ML estimates for known or invented materials (not calculations)

ML-r2SCAN meta-GGA run on Y6Ta3AlGa2Se5 in P-6m2, hexagonal finished: bare plasma frequency ωpl = 2.2 eV
ML-r2SCAN, from the Fermi surface run on MoCu2 in Immm, orthorhombic finished: average Drude plasma frequency = 5.7 eV
ML-r2SCAN+U+rVV10 run on Sc3Cl8 in R-3m, rhombohedral finished: bare plasma frequency ωpl = 1.2 eV
ML-r2SCAN meta-GGA run on Sc9Ta2Be3N in C2/m finished: bare plasma frequency ωpl = 1.7 eV
ML-r2SCAN meta-GGA run on CaPdCuZn in P6_3/m, hexagonal finished: bare plasma frequency ωpl = 5.4 eV
ML-r2SCAN meta-GGA run on BaIrAl in P4/nmm, tetragonal finished: bare plasma frequency ωpl = 2.1 eV
ML-r2SCAN meta-GGA run on Ga3B in Imm2, orthorhombic finished: bare plasma frequency ωpl = 6.9 eV
ML-r2SCAN meta-GGA run on HoMg15In2Co9 in P-1, triclinic finished: bare plasma frequency ωpl = 2.3 eV